Machine-learning estimates, not calculations

Formula; Space group; Case; Functional; Remark; Result
silicon; -; Ag on Si's site next to interstitial Ni; ML-estimated HSE06; -; energy gain upon Ag_Si(+1) + Ni_i(0) → Ag_Si–Ni_i(+1) 0.84 eV
cubic CaF2; -; Sc_Ca-Ti_Ca pair; surrogate HSE06; shallow levels aren't counted; ε(-1/-2) − E_V 9.33 eV
4H-SiC; -; Se on Si's site next to interstitial Cr; ML-estimated HSE06; -; energy gain upon Se_Si(+1) + Cr_i(+1) → Se_Si–Cr_i(+2) 0.41 eV
crystalline InGaZnO4, with Ga and Zn ordered in rows; -; Zn occupying one Ga site immediately neighbouring the Ge-on-In substitution; ML-estimated HSE06; -; complex binding energy, Ge_In(+1) + Zn_Ga(-1) → Ge_In–Zn_Ga(0) 0.39 eV
In2O3; -; interstitial H in charge state -1, bixbyite; estimated r2SCAN; -; migration barrier 1.32 eV
θ-Al2O3; -; Zr at a site normally held by Al and one Li atom in place of a host Al atom on neighbouring sites; ML-predicted HSE06; -; defect-pair binding energy for Li_Al(+1) + Zr_Al(+1) → Li_Al–Zr_Al(+2) -0.13 eV
C; Fd-3m; P_C-N_i complex; ML-predicted HSE06; -; association energy for P_C(+1) + N_i(-1) → P_C–N_i(0) 1.84 eV
HfO2; Pca21; one Te atom in place of a host O atom and Sr occupying one Hf site side by side; ML-predicted HSE06; shallow levels aren't counted; +4/+2 ionization level above the VBM 1.51 eV